# Surrogate-model predictions for real and hypothetical materials (not simulated directly)

[ML-r2SCAN+rVV10 with HSE06 band edges] K(110) on TiO2(001) (anatase structure): E_c − E_F at the interface = -0.07 eV
[ML-r2SCAN] trigonal K3PaSn2O6 (space group P-3m1), (01-13) surface plane: surface energy per unit area = 0.57 J m⁻²
[ML-r2SCAN+rVV10] a-Hf14.2Al12.4Ti8.8O64.6 (remark: a learned potential made the glass): mass density (ρ) = 6.27 g cm⁻³
[ML-HSE06+SOC] HgxMg1−xS (x = 0.1875)/Al0.6875Ga0.3125As0.6875P0.3125 interface (substrate: In0.125Al0.875As(001)) (remark: this method failed a lab check): VBM of the first layer relative to the second layer = -1.58 eV
[ML-HSE06] monoclinic lithium metavanadate (space group C2/c): ε_∞ = 3.32
[ML-r2SCAN+rVV10] amorphous Si66Al34 oxynitride with 51% N (remark: a learned potential made the glass): mass density (ρ) = 2.90 g cm⁻³
[ML-r2SCAN] K2RbLi4P3O11 (space group Pm): modulus of rigidity (G) = 25.3 GPa
[ML-r2SCAN+rVV10] rhombohedral Nb4WSe10 (space group R3m): plasma energy = 1.35 eV